{"formula": "K2Te (110) on tetragonal GeO2 (100)", "xc": "ML-r2SCAN+rVV10 with HSE06 band edges", "valence offset (film less substrate) [eV]": 2.38}
{"formula": "amorphous Si94Al6 oxynitride with 36% N", "xc": "ML-HSE", "remark": "a learned potential made the glass", "predicted gap with tail states [eV]": 4.70}
{"formula": "amorphous Si89W11 oxynitride with 24% N", "xc": "ML-r2SCAN+rVV10", "remark": "a learned potential made the glass", "formation energy [eV/atom]": -2.35}
{"formula": "melt-quenched amorphous Si-Sr-O (cation ratio Si:Sr = 89:11)", "xc": "ML-r2SCAN with HSE06's shift", "remark": "a learned potential made the glass; this method failed a lab check", "predicted Tauc gap [eV]": 6.94}
{"formula": "triclinic Ir2 Ni29 O41 Pb1 V4", "sg": "No. 1", "xc": "ML-r²SCAN", "shear modulus [GPa]": 81}
{"formula": "triclinic Al2 Ge1 O5", "sg": "No. 2", "case": "antimony in an interstitial position", "xc": "an ML model of the study of a defect (r2SCAN, against HSE06's band edges)", "remark": "further charges may be stable", "defect's formation energy in mid-gap, under the growth that favours it [eV]": 6.95}
{"formula": "amorphous Ta76La24 oxide", "xc": "ML-r2SCAN with HSE06's shift", "remark": "a learned potential made the glass; this method failed a lab check", "predicted Tauc gap [eV]": 4.82}
{"formula": "orthorhombic Bi1 K1 Te3 Zn1", "sg": "No. 63", "case": "(010) slab", "xc": "ML-r2SCAN+rVV10", "surface energy [J/m²]": 0.28}
{"formula": "two-layer Pt2TlS3 slab", "xc": "ML-r2SCAN+rVV10", "remark": "this method failed a lab check", "work of separation [J/m²]": 0.486}
{"formula": "monoclinic Cu2 O14 Sr9 Zn4", "sg": "No. 12", "case": "nitrogen-on-oxygen substitution", "xc": "ML-r2SCAN with HSE06 band edges", "remark": "further charges may be stable", "transition level above valence band (0/-1) [eV]": 2.00}
{"formula": "orthorhombic Lu2 S2 Se1", "sg": "No. 60", "case": "missing sulfur atom", "xc": "ML-DD-RSH-CAM", "remark": "further charges may be stable", "transition level above valence band (+1/0) [eV]": 2.59}
{"formula": "orthorhombic Bi1 La1 Se3", "sg": "No. 63", "case": "(001) slab, from the bulk band edges", "xc": "ML-HSE", "ionization potential [eV]": 5.37}
{"formula": "TaNiRu", "sg": "P312", "case": "(11-22) surface", "xc": "ML-r2SCAN+rVV10", "surface energy [J/m²]": 3.03}
{"formula": "FeScTaO5", "sg": "P-1", "xc": "ML-r2SCAN+U", "formation energy [eV per atom]": -3.02}
{"formula": "InGaO3 (11-20) deposited on cubic C (100)", "xc": "ML-r2SCAN+rVV10", "remark": "this method failed a lab check", "work of separation [J/m²]": 2.80}
{"formula": "melt-quenched amorphous Mg29.1Al13.6Ta4.2O39.3N13.8", "xc": "an ML model of a learned potential", "density [g/cm³]": 3.68}
{"formula": "a-Co-B-P (11 at.% B and 5 at.% P, balance Co)", "xc": "ML-r²SCAN", "remark": "a learned potential made the glass; the modulus is about 15% above a fully relaxed glass's", "Young's modulus [GPa]": 163}
{"formula": "Ag (110)/AlN (11-20) interface", "xc": "ML-r2SCAN+rVV10 with HSE06 band edges", "remark": "this method failed a lab check", "electron barrier [eV]": 2.80}
{"formula": "cubic GeTe (100) deposited on rhombohedral Ga2O3 (10-11)", "xc": "ML-r2SCAN+rVV10", "remark": "this method failed a lab check", "work of separation [J/m²]": 0.85}
{"formula": "tetragonal Hf4 W1 Zn3", "sg": "No. 82", "xc": "ML-r²SCAN", "shear modulus [GPa]": 56}
{"formula": "melt-quenched amorphous Se-Si-As (24 at.% Si and 10 at.% As, balance Se)", "xc": "ML-r2SCAN+D3", "remark": "a learned potential made the glass", "formation energy [eV/atom]": -0.30}
{"formula": "monoclinic Cr1 Li2 S6 Ti2", "sg": "No. 12", "xc": "ML-r2SCANh", "remark": "without LO-TO splitting", "highest zone-center phonon frequency [cm⁻¹]": 382}
{"formula": "monoclinic ordered Hg0.5Cd0.5Te0.25S0.75", "sg": "No. 5", "xc": "ML-r2SCAN+rVV10", "shear modulus [GPa]": 14.1}
{"formula": "Cr in Mo at 850 K", "xc": "ML-r²SCAN", "free energy of segregation to grain boundaries [eV]": -0.37}